compound  symmetry  theory  hole mass [m_e]
CsCr3S5  C2/m  ML-DFT (r2SCAN)  3.3